Rough figures, taken from calculations and perturbed at random

approximate HSE06 gives a complex of substitutional S on the O site and an interstitial N atom in m-HfO2 (remark: S_O–N_i(+1) can rearrange into a lower defect; S_O–N_i can rearrange into a lower defect; N_i can rearrange into a lower defect; a level of S_O–N_i may be missing) an Eb (positive = bound) for S_O^{0} + N_i^{+} -> (S_O-N_i)^{+} of 1.12 eV.

approximate HSE06 predicts that N on Si's site next to interstitial H in diamond cubic Si (Fd-3m) has an Eb (positive = bound) for Fermi energy at the conduction band edge of 1.91 eV.